Estimates for ideal, clean interfaces

ML-predicted r2SCAN+rVV10 predicts that a film of rhombohedral B13C2(01-12) on hexagonal Pt2B(0001) has an interface separation energy of 4.2 J m⁻².
ML-predicted r2SCAN+rVV10 gives a film of fcc Pt(100) on antiperovskite Ti3AlN(110) an interface separation energy of 6.8 J m⁻².
ML-predicted r2SCAN+rVV10 gives Pnna GeAsSe(001) on R-3m B(01-12) an interface separation energy of 2.2 J m⁻².
ML-predicted r2SCAN+rVV10 gives a film of hexagonal La(0001) on hexagonal PtSb(10-10) an interface separation energy of 2.6 J m⁻².
ML-predicted r2SCAN+rVV10 predicts that a film of tetragonal Mo5Ge3(110) on orthorhombic Co2Si(100) has an interface separation energy of 4.8 J m⁻².
ML-predicted r2SCAN+rVV10 gives Pmmn RuB2(100) on Cmcm SrSn(001) an interface separation energy of 1.8 J m⁻².
ML-predicted r2SCAN+rVV10 gives a Ta(110)/V-terminated V2AlC(0001) stack (remark: this method has passed no lab check, and failed one on pairs that react) a work of interfacial separation per unit area of 5.2 J m⁻².
ML-predicted r2SCAN+rVV10 gives a film of tetragonal CuAu(110) on TiO2(110) [P4_2/mnm] (remark: this method failed a lab check: work of separation) an interface separation energy of 0.9 J m⁻².
ML-predicted r2SCAN+rVV10 predicts that a film of hexagonal Mg(10-11) on hexagonal Ru7B3(10-10) has an interface separation energy of 3.5 J m⁻².
ML-predicted r2SCAN+rVV10 predicts that a film of L12 HfIr3(111) on β-Mg2V2O7(001) (remark: this method failed a lab check: work of separation) has an interface separation energy of 1.5 J m⁻².
ML-predicted r2SCAN+rVV10 predicts that a Pb(111)/PtSi(111) stack (remark: this method has passed no lab check, and failed one on pairs that react) has a work of interfacial separation per unit area of 1.5 J m⁻².
ML-predicted r2SCAN+rVV10 gives a film of tetragonal Ca3BN3(110) on rhombohedral Sb2Te2Se(0001) an interface separation energy of 0.5 J m⁻².
ML-predicted r2SCAN+rVV10 gives a film of bcc V(100) on rhombohedral KLaO2(10-14) (remark: this method failed a lab check: work of separation) an interface separation energy of 0.9 J m⁻².
ML-predicted r2SCAN+rVV10 gives a film of tetragonal Ni2B(101) on orthorhombic Ca2SiO4(100) (remark: this method failed a lab check: work of separation) an interface separation energy of 1.4 J m⁻².
ML-predicted r2SCAN+rVV10 predicts that a film of chalcopyrite-type CuPN2(110) on emplectite BiCuS2(001) has an interface separation energy of 0.8 J m⁻².
ML-predicted r2SCAN+rVV10 gives a La(001)/Ta-terminated tungsten carbide-type TaN(10−11) stack (remark: this method has passed no lab check, and failed one on pairs that react) a work of interfacial separation per unit area of 2.8 J m⁻².
ML-predicted r2SCAN+rVV10 gives a film of rock-salt LaBi(100) on antiperovskite Ti3InN(100) an interface separation energy of 1.4 J m⁻².
ML-predicted r2SCAN+rVV10 predicts that Im-3m Cs(110) on I-42d CuAlS2(101) (remark: this method failed a lab check: work of separation) has an interface separation energy of 0.9 J m⁻².
ML-predicted r2SCAN+rVV10 gives a film of pyrochlore Bi2Ru2O7(111) on hexagonal BN(0001) (remark: this method failed a lab check: work of separation) an interface separation energy of 0.4 J m⁻².
ML-predicted r2SCAN+rVV10 gives Ce(001) on ZrO2(100) (polar orthorhombic hafnia structure) (remark: this method failed a lab check: a work of adhesion's change between two substrates) a work of interfacial separation per unit area of 2.2 J m⁻².
ML-predicted r2SCAN+rVV10 gives P6422 TaSi2(0001) on Pm-3m TbMg(110) an interface separation energy of 2.7 J m⁻².
ML-predicted r2SCAN+rVV10 gives a film of L12 NbIr3(100) on trigonal MgBr2(0001) (remark: this method failed a lab check: work of separation) an interface separation energy of 0.3 J m⁻².
ML-predicted r2SCAN+rVV10 predicts that a La(001)/WSi2(101) stack (remark: this method has passed no lab check, and failed one on pairs that react) has a work of interfacial separation per unit area of 3 J m⁻².
ML-predicted r2SCAN+rVV10 predicts that a film of body-centered tetragonal In(110) on hexagonal Pt2Si3(0001) has an interface separation energy of 2 J m⁻².